Estimated by a model fitted to DFT

compound & functional & remark & result \\
\hline
Cr₅B₃(112)/CsN₃(100) interface & ML-predicted r²SCAN+rVV10 & this method failed a lab check: work of separation & work of interfacial separation 1.31 J m-2 \\
Fe(110)/Ta₂C(0001) stack & ML-predicted r²SCAN+rVV10 & this method has passed no lab check, and failed one on pairs that react & work of separation (WoS) 5.47 J m-2 \\
W(110)/YB-terminated YB₂(112̄1) stack & ML-predicted r²SCAN+rVV10 & this method has passed no lab check, and failed one on pairs that react & work of separation (WoS) 4.48 J m-2 \\
Pm-3m ZrRu(111) on Pm-3m PdCu3(111) & ML-predicted r²SCAN+rVV10 & - & work of interfacial separation 3.76 J m-2 \\
Pm-3m SmRh(111) on P63/mmc Ti(0001) & ML-predicted r²SCAN+rVV10 & - & work of interfacial separation 4.08 J m-2 \\
KBr(110)/Si(100) interface & ML-predicted r²SCAN+rVV10 & - & work of interfacial separation 0.48 J m-2 \\
RuAs₂(001)/Rb₂O(111) interface & ML-predicted r²SCAN+rVV10 & - & work of interfacial separation 0.53 J m-2 \\
TiAlN₂(001) [rock salt (100)]/Au(111) interface & ML-predicted r²SCAN+rVV10 & - & work of interfacial separation 2.14 J m-2 \\